{"compound": "P63mc CdS(10-10) on R-3m Tl2O(0001)", "method": "ML-r2SCAN+rVV10 with HSE06 band edges", "valence band offset Ev(CdS) − Ev(Tl2O) [eV]": -0.88}
{"compound": "C2/c Bi2Se3O10(100) on Fd-3m ZnGa2O4(100)", "method": "ML-r2SCAN+rVV10 with HSE06 band edges", "valence band offset Ev(Bi2Se3O10) − Ev(ZnGa2O4) [eV]": 0.47}
{"compound": "monoclinic LaNbO4(22-1) on hexagonal InN(10-10)", "method": "ML-r2SCAN+rVV10 with HSE06 band edges", "valence band offset Ev(LaNbO4) − Ev(InN) [eV]": -1.95}
{"compound": "P-3m1 MgI2(0001) on Fdd2 Ag2O3(010)", "method": "ML-r2SCAN+rVV10 with HSE06 band edges", "valence band offset Ev(MgI2) − Ev(Ag2O3) [eV]": -0.02}
{"compound": "Fm-3m TbN(100) on P63/m Si3N4(10-10)", "method": "ML-r2SCAN+rVV10 with HSE06 band edges", "remark": "4f levels left out", "valence band offset Ev(TbN) − Ev(Si3N4) [eV]": 1.10}
{"compound": "P63mc GaN(11-20) on P4/nmm Ba2OTe(001)", "method": "ML-r2SCAN+rVV10 with HSE06 band edges", "valence band offset Ev(GaN) − Ev(Ba2OTe) [eV]": -0.67}
{"compound": "P-43m Cu3NbSe4(100) on Pnma LaBO3(101)", "method": "ML-r2SCAN+rVV10 with HSE06 band edges", "valence band offset Ev(Cu3NbSe4) − Ev(LaBO3) [eV]": 1.94}
{"compound": "tetragonal RbN3(100) on tetragonal ZnF2(100)", "method": "ML-r2SCAN+rVV10 with HSE06 band edges", "valence band offset Ev(RbN3) − Ev(ZnF2) [eV]": 2.53}